compound; space group; theory; double refraction at long wavelengths
Au1 Ba1 S1 Te2 Y1; Cmcm; ML-r2SCAN+rVV10 shifted to the HSE06 gap; 0.087